Estimates for ideal, clean interfaces

| formula | functional | work of interfacial separation [J/m^2] |
|---|---|---|
| TiGa3 (101) on Mo5Si3 (110) | surrogate r²SCAN+rVV10 | 3.71 |